# Properties predicted by machine learning for known or invented materials (not first-principles results)

Within ML-r²SCAN, Co in the Ru matrix (T = 500 K) is found to have a ΔG_seg at grain boundaries of -0.33 eV.
Within ML-r²SCAN, Rh in Ni at 900 K is found to have a ΔG_seg at grain boundaries of -0.24 eV.
Sn in Rh at 550 K was studied in ML-r²SCAN, where its ΔG_seg at grain boundaries equals -0.55 eV.
Within ML-r²SCAN, Ta in the Al matrix (T = 900 K) is found to have a ΔG_seg at grain boundaries of -0.30 eV.
Within ML-r²SCAN, Ga in Cu at 700 K is found to have a ΔG_seg at grain boundaries of -0.22 eV.
Within ML-r²SCAN, S in the Al matrix (T = 800 K) is found to have a ΔG_seg at grain boundaries of -1.03 eV.
Within ML-r²SCAN, Ge in the Ni matrix (T = 450 K) is found to have a ΔG_seg at grain boundaries of -0.39 eV.
Y in the Ti matrix (T = 600 K) was studied in ML-r²SCAN, where its ΔG_seg at grain boundaries equals -0.26 eV.
Within ML-r²SCAN, Bi in the Ti matrix (T = 600 K) is found to have a ΔG_seg at grain boundaries of -0.38 eV.
Within ML-r²SCAN, Pd in the Co matrix (T = 700 K) is found to have a ΔG_seg at grain boundaries of -0.31 eV.
Zr in Ag at 600 K was studied in ML-r²SCAN, where its ΔG_seg at grain boundaries equals -0.14 eV.
Cr in Mo at 600 K was studied in ML-r²SCAN, where its ΔG_seg at grain boundaries equals -0.40 eV.
Cr in the Ag matrix (T = 750 K) was studied in ML-r²SCAN, where its ΔG_seg at grain boundaries equals -0.03 eV.
Ga in the Ru matrix (T = 900 K) was studied in ML-r²SCAN, where its ΔG_seg at grain boundaries equals -0.53 eV.
Within ML-r²SCAN, Pd in the Mo matrix (T = 500 K) is found to have a ΔG_seg at grain boundaries of -1.19 eV.
Ta in the Al matrix (T = 850 K) was studied in ML-r²SCAN, where its ΔG_seg at grain boundaries equals -0.31 eV.
Within ML-r²SCAN, Cd in the Mo matrix (T = 600 K) is found to have a ΔG_seg at grain boundaries of -1.01 eV.
Within ML-r²SCAN, Ti in the Co matrix (T = 900 K) is found to have a ΔG_seg at grain boundaries of -0.34 eV.
Tl in the Ni matrix (T = 700 K) was studied in ML-r²SCAN, where its ΔG_seg at grain boundaries equals -0.97 eV.
Within ML-r²SCAN, Mn in the Ni matrix (T = 800 K) is found to have a ΔG_seg at grain boundaries of -0.21 eV.
Within ML-r²SCAN, Y in the Ru matrix (T = 400 K) is found to have a ΔG_seg at grain boundaries of -1.16 eV.
Tl in the Cu matrix (T = 600 K) was studied in ML-r²SCAN, where its ΔG_seg at grain boundaries equals -0.74 eV.
Within ML-r²SCAN, Ir in the Al matrix (T = 500 K) is found to have a ΔG_seg at grain boundaries of -0.63 eV.
Within ML-r²SCAN, Br in the Pt matrix (T = 800 K) is found to have a ΔG_seg at grain boundaries of -0.94 eV.
Bi in the Ru matrix (T = 400 K) was studied in ML-r²SCAN, where its ΔG_seg at grain boundaries equals -1.08 eV.
Within ML-r²SCAN, Hg in the Rh matrix (T = 450 K) is found to have a ΔG_seg at grain boundaries of -0.74 eV.
Within ML-r²SCAN, Bi in the W matrix (T = 650 K) is found to have a ΔG_seg at grain boundaries of -2.33 eV.
La in Pd at 450 K was studied in ML-r²SCAN, where its ΔG_seg at grain boundaries equals -0.99 eV.
Within ML-r²SCAN, Sn in the Ag matrix (T = 400 K) is found to have a ΔG_seg at grain boundaries of -0.17 eV.
F in the Cu matrix (T = 500 K) was studied in ML-r²SCAN, where its ΔG_seg at grain boundaries equals -0.97 eV.
Within ML-r²SCAN, Sr in the Ni matrix (T = 500 K) is found to have a ΔG_seg at grain boundaries of -2.21 eV.
Within ML-r²SCAN, Ni in the Ta matrix (T = 850 K) is found to have a ΔG_seg at grain boundaries of -1.30 eV.